Estimates, from a fitted model

For each compound: ML-estimated band gap [electron volts]; ML-estimated bulk modulus B [gigapascals]
Ba2.97Sr0.03CaSb2O9 = 4.17 100
Cs3AsS4 = 3.04 16
CdSn2S4 = 1.47 44
Ga1.5Cu0.66Se2.34 = 1.63 61
Sm4NiC2Br3 = 0.31 50
Ba2Er0.94Tb0.06RuO6 = 1.37 140
GaAs0.99Bi0.01 = 1.29 74
Ag2Hg0.85Cd0.15S2 = 1.50 52